V2CoAu2(0 0 1) slab [I4/mmm] | ML-DFT-r2SCAN | surface energy 1.1 J/m2